Machine-learning estimates, not calculations

We ran ML-estimated r2SCAN+rVV10 on the SiS2 (110)/RuAl2 (111) interface and found that its work of separation per unit area is 0.34 J m-2.
When the CoAl (100)/Ti3AlC (110) interface is calculated with ML-estimated r2SCAN+rVV10, the work of separation per unit area is 6.2 J m-2.
When the Hf2Ge (101)/ZrRu (100) interface is calculated with ML-estimated r2SCAN+rVV10, the work of separation per unit area is 4.75 J m-2.
When the MgCu2 (100)/CoSi (100) interface is calculated with ML-estimated r2SCAN+rVV10, the work of separation per unit area is 2.72 J m-2.
We ran ML-estimated r2SCAN+rVV10 on the SrRuO3 (100)/PbTe (110) interface (remark: this method failed a lab check: work of separation) and found that its work of separation per unit area is 0.87 J m-2.
We ran ML-estimated r2SCAN+rVV10 on the Sr-terminated cubic perovskite-type SrMoO3 (001)–Pt (001) interface (remark: this method has passed no lab check, and failed one on pairs that react) and found that its interface separation energy is 2.01 J m-2.
We ran ML-estimated r2SCAN+rVV10 on the Pm (0001)/rhombohedral Al2O3 (0001) interface (remark: this method failed a lab check: work of separation) and found that its work of separation per unit area is 1.93 J m-2.
When the ZrO2 (101) (tetragonal zirconia type)–NiAl (110) interface is calculated with ML-estimated r2SCAN+rVV10 (remark: this method failed a lab check: a work of adhesion's change between two substrates), the interface separation energy is 0.98 J m-2.
We ran ML-estimated r2SCAN+rVV10 on the YCu5 (0001)/Na (111) interface and found that its work of separation per unit area is 1.36 J m-2.
We ran ML-estimated r2SCAN+rVV10 on the Na (110)/NiF2 (100) interface (remark: this method failed a lab check: work of separation) and found that its work of separation per unit area is 0.64 J m-2.
We ran ML-estimated r2SCAN+rVV10 on the TaB (111)/Zr2InN (0001) interface and found that its work of separation per unit area is 4.72 J m-2.
We ran ML-estimated r2SCAN+rVV10 on the SrMoO4 (001)/CoAsS (010) interface and found that its work of separation per unit area is 1.07 J m-2.
We ran ML-estimated r2SCAN+rVV10 on the TiIr3 (100)/ZrGe2 (010) interface and found that its work of separation per unit area is 5.63 J m-2.
We ran ML-estimated r2SCAN+rVV10 on the Ti3AlC (100)/Zr2InN (0001) interface and found that its work of separation per unit area is 4.01 J m-2.
When the hexagonal Co (10-11)/LaTe (100) interface is calculated with ML-estimated r2SCAN+rVV10, the work of separation per unit area is 2.28 J m-2.
We ran ML-estimated r2SCAN+rVV10 on the Mg (10-11)/Mo3Ge (100) interface and found that its work of separation per unit area is 2.5 J m-2.